Task: estimate the ML-r2SCAN result for BaLa₂O₄ (space group Cmcm).
Answer: CBM effective mass 0.77 m_e

Q: What does ML-r²SCAN+U give for FrNiPdF₅ (space group Imma)?
A: The CBM effective mass is 3.9 m_e.

Task: estimate the ML-r2SCAN result for CaNpO₄ (space group R3̄m).
Answer: CBM effective mass 3.8 m_e

Q: What does ML-r2SCAN give for ZnSiO₃ (space group P312)?
A: The CBM effective mass is 0.40 m_e.

Task: estimate the ML-r2SCAN result for melilite-type Pb₂ZnSi₂O₇.
Answer: CBM effective mass 0.63 m_e

Task: estimate the ML-r²SCAN+rVV10 result for Ra₂Ca₂Sb₂O (space group I4/mmm).
Answer: CBM effective mass 0.212 m_e

Task: estimate the ML-r2SCAN result for SrHfN₂ (space group P4/nmm).
Answer: CBM effective mass 0.39 m_e

Q: What does ML-r²SCAN+rVV10 give for Si₂H₃Cl₃ (space group P2₁/c)?
A: The CBM effective mass is 1.35 m_e.

Q: What does ML-r2SCAN give for GdCuO₂ (space group P6₃/mmc)?
A: The CBM effective mass is 1.04 m_e.

Task: estimate the ML-r²SCAN+rVV10 result for TaSe2Cl2 (space group Immm).
Answer: CBM effective mass 0.99 m_e

Q: What does ML-r²SCAN+rVV10 give for Be10H6Cl6N2Cd (space group P-1)?
A: The CBM effective mass is 1.03 m_e.

Task: estimate the ML-r²SCAN+rVV10 result for K₂Y₂Zn₁₅Se₁₉ (space group P4̄m2).
Answer: CBM effective mass 0.197 m_e

Task: estimate the ML-r²SCAN+rVV10 result for NaSrBiO₃ (space group P2₁/c).
Answer: CBM effective mass 0.93 m_e

Task: estimate the ML-r²SCAN+rVV10 result for NbOF₃ (space group P4₂/mnm).
Answer: CBM effective mass 0.97 m_e

Task: estimate the ML-r²SCAN+U result for TlBa₈Cr₇F₄₀ (space group P1).
Answer: CBM effective mass 9.5 m_e

Q: What does ML-r²SCAN+rVV10 give for SnGeSiS₆ (space group P2₁/c)?
A: The CBM effective mass is 0.84 m_e.

Task: estimate the ML-r²SCAN+rVV10 result for C2H4O2N2 (space group P-1).
Answer: CBM effective mass 2.59 m_e

Q: What does ML-r²SCAN+rVV10 give for B₁₁H₁₀Cl₂N₂ (space group Cc)?
A: The CBM effective mass is 6.5 m_e.

Q: What does ML-r2SCAN give for Na₂Sc₂HfO₆ (space group P1)?
A: The CBM effective mass is 1.80 m_e.

Task: estimate the ML-r²SCAN+rVV10 result for W₂MoTe₄Se₂ (space group P6̄m2).
Answer: CBM effective mass 0.50 m_e

Q: What does ML-r²SCAN+rVV10 give for K₈HI₃Cl₄ (space group R3̄m)?
A: The CBM effective mass is 0.69 m_e.

Task: estimate the ML-r²SCAN+rVV10 result for RbKTe₂ (space group Pmc2₁).
Answer: CBM effective mass 0.52 m_e

Q: What does ML-r2SCAN give for Li₂HfS₃ (space group C2/m)?
A: The CBM effective mass is 0.59 m_e.

Q: What does ML-r2SCAN give for PaCr₂O₈ (space group Cm)?
A: The CBM effective mass is 5.4 m_e.

Q: What does ML-r2SCAN give for PbHf(AsO4)2 (space group C2/m)?
A: The CBM effective mass is 0.76 m_e.

Q: What does ML-r²SCAN+rVV10 give for C3H5BrCuO3In (space group P21/c)?
A: The CBM effective mass is 1.08 m_e.

Task: estimate the ML-r2SCAN result for K₄Rb₆Tl₁₀V₁₀O₃₅ (space group P2₁).
Answer: CBM effective mass 7.2 m_e

Q: What does ML-r2SCAN give for Ag₅GdF₈ (space group I4̄m2)?
A: The CBM effective mass is 0.50 m_e.

Q: What does ML-r2SCAN give for AgRh(SO₄)₂ (space group P4̄3m)?
A: The CBM effective mass is 2.10 m_e.

Q: What does ML-r2SCAN give for NaAsSe₂O₈ (space group P1)?
A: The CBM effective mass is 1.36 m_e.

Q: What does ML-r²SCAN+rVV10 give for CsAuThTe₃ (space group Cmcm)?
A: The CBM effective mass is 0.92 m_e.

Q: What does ML-r²SCAN+rVV10 give for Bi7GdBr12 (space group R-3)?
A: The CBM effective mass is 1.02 m_e.